In place of calculations or measurements, all entries below give a machine-learned model's estimate of what the named method would yield. Some random noise has been added.

Surrogate DFT (r2SCAN) | the Ag(111)/NiGe(111) boundary decorated with 0.91 ML of F (remark: not checked against measurements) | relaxed work of separation (impurity left on the energetically preferred surface) | about 0.94 J/m2
Surrogate hybrid DFT (HSE06) predicts the E_bind for neutral defects (positive means attraction) for a Cr–Cl defect pair (Cr_Al–Cl_i) in wurtzite AlN (P63mc) to be about 1.43 eV.
The entry for an interstitial Co atom at the interface that Si(001) forms with Ti2Cu3 (remark: an idealized interface) records the surrogate DFT (r2SCAN) solute segregation energy (energy with the dopant at its preferred interface site less that with it in the semiconductor) as -3.73 eV.
The binding energy (positive if they attract) (between neutral defects) obtained with surrogate hybrid DFT (HSE06) for a complex of Ni in an interstitial position and Si-site Zn in zinc-blende SiGe (an ordered alloy) is 1.6 eV.
The binding energy for neutral pair from neutral constituents (positive = bound) for the chromium interstitial neighboring the gold interstitial in diamond-cubic germanium (Fd-3m, No. 227), according to surrogate hybrid DFT (HSE06), is 0.8 eV.
With exchange and correlation described by surrogate hybrid DFT (HSE06), the binding energy (neutral pair from neutral constituents, positive means attraction) for a vacancy of O next to interstitial Ti in InGaZnO4 (P2/m, an ordered alloy) is 0.91 eV.
Going by surrogate hybrid DFT (HSE06), the pairing energy for neutral pair from neutral constituents (energy released on pairing) for a pair made of a B interstitial and a Sc interstitial in GaN should be 1.11 eV.
Within the surrogate hybrid DFT (HSE06) approximation, the pair binding energy (neutral defects, positive if bound) for a niobium interstitial defect complexed with a ruthenium interstitial defect in zinc-blende SiGe (alloy with ordered site occupancy) takes the value 0.9 eV.
